Machine-learning estimates, not calculations

| formula | method | remark | result |
|---|---|---|---|
| Fm-3m ScSe(100) on Fm-3m CaO(100) | ML-r2SCAN+rVV10 | this method failed a lab check: work of separation | work of separation (WoS) 0.54 J m⁻² |
| Li(110)/YB2(10−11) (aluminium diboride structure) | ML-r2SCAN+rVV10 | this method has passed no lab check, and failed one on pairs that react | interfacial cleavage energy 1.69 J m⁻² |
| TmIn3(111)/cubic GaN(111)A junction | ML-r2SCAN+rVV10 | this method failed a lab check: work of separation | work of separation (WoS) 3.07 J m⁻² |
| Mo(110)/BeO(11−20) (wurtzite structure) | ML-r2SCAN+rVV10 | this method failed a lab check: a work of adhesion's change between two substrates | interfacial cleavage energy 1.31 J m⁻² |
| Pt(100)/Pt3Ge(101) junction | ML-r2SCAN+rVV10 | - | work of separation (WoS) 3.74 J m⁻² |
| RbPrSe2(10-11)/TlBiTe2(0001) junction | ML-r2SCAN+rVV10 | - | work of separation (WoS) 0.36 J m⁻² |
| NbIr3(100)/Pt5Se4(001) junction | ML-r2SCAN+rVV10 | - | work of separation (WoS) 2.96 J m⁻² |
| Al(111)/O-ended PdCoO2(0001) (delafossite structure) | ML-r2SCAN+rVV10 | this method has passed no lab check, and failed one on pairs that react | interfacial cleavage energy 4.59 J m⁻² |
| Pd(001)/YB2(10−11) (aluminium diboride structure) | ML-r2SCAN+rVV10 | this method has passed no lab check, and failed one on pairs that react | interfacial cleavage energy 3.83 J m⁻² |
| Ca(111)/BAs(110) junction | ML-r2SCAN+rVV10 | this method failed a lab check: work of separation | work of separation (WoS) 1.92 J m⁻² |
| fcc Co(100)/WSe2(0001) junction | ML-r2SCAN+rVV10 | this method failed a lab check: work of separation | work of separation (WoS) 1.05 J m⁻² |
| As(0001)/ThO2(111) junction | ML-r2SCAN+rVV10 | this method failed a lab check: work of separation | work of separation (WoS) 0.72 J m⁻² |
| Pm-3n Nb3Ge(100) on P4/nmm WO3(001) | ML-r2SCAN+rVV10 | this method failed a lab check: work of separation | work of separation (WoS) 2.88 J m⁻² |
| Ni3Si(111)/YCu5(0001) junction | ML-r2SCAN+rVV10 | - | work of separation (WoS) 3.83 J m⁻² |
| Pd3Te2(021)/BaAg5(0001) junction | ML-r2SCAN+rVV10 | - | work of separation (WoS) 1.81 J m⁻² |
| Ti(0001)/YNi2(110) junction | ML-r2SCAN+rVV10 | - | work of separation (WoS) 4.31 J m⁻² |
| Nb3B4(001)/LaNbO4(010) junction | ML-r2SCAN+rVV10 | this method failed a lab check: work of separation | work of separation (WoS) 1.58 J m⁻² |
| Nb2Se9(001)/PdSe2(001) junction | ML-r2SCAN+rVV10 | - | work of separation (WoS) 0.24 J m⁻² |
| ScB12(111)/AlSb(111)B junction | ML-r2SCAN+rVV10 | this method failed a lab check: work of separation | work of separation (WoS) 1.58 J m⁻² |
| RbLaS2(10-14)/TlAgTe(101) junction | ML-r2SCAN+rVV10 | - | work of separation (WoS) 0.48 J m⁻² |
| rhombohedral BaTiO3(11-20)/InGaO3(11-20) junction | ML-r2SCAN+rVV10 | - | work of separation (WoS) 1.48 J m⁻² |
| P63/mmc LiNbO2(0001) on R-3 CaSnF6(11-20) | ML-r2SCAN+rVV10 | - | work of separation (WoS) 0.96 J m⁻² |
| P4/mmm TaRu(101) on P6/mmm SrPd5(10-10) | ML-r2SCAN+rVV10 | - | work of separation (WoS) 4.41 J m⁻² |
| ZnSe(100)/KTaO3(100) junction | ML-r2SCAN+rVV10 | - | work of separation (WoS) 0.77 J m⁻² |